| Formula | Space group | Functional | Remark | Result |
|---|---|---|---|---|
| I41md niobium arsenide (101)/P63/mmc potassium bismuthide (0001) | - | ML-r2SCAN+rVV10 with HSE06 band edges | this method failed a lab check | p-type Schottky barrier height 0.56 eV |
| NbTa4B6C4 | Amm2 | ML-r²SCAN | - | lowest plasmon frequency 23.7 eV |
| Zr2CrO5 | Cmc21 | ML-r2SCAN+U | - | largest local moment 3.03 Bohr magnetons |
| Ir4MoNb2Ti3 | Amm2 | ML-r²SCAN | - | figure of merit ρλ along the optimal transport axis 11.4 ×10⁻¹⁶ Ω m² |
| NbAu2BiSb | P21/m | ML-r2SCAN+rVV10 | - | ε2^inter(1.5 eV) 26.7 |
| Sr4In3Ga8Ni4Rh | I4mm | ML-r²SCAN | - | electronic density of states at the Fermi level N(EF) 0.514 per eV per atom |
| CdGeSe2 | P3m1 | ML-r2SCAN+rVV10 shifted to the HSE06 gap | - | photon energy hν at the 1 per micron onset of direct absorption 1.70 eV |
| C38H30Ge2O2 | P-1 | ML-r2SCAN+rVV10 shifted to the HSE06 gap | - | α_dir(589 nm) 0.0 per μm |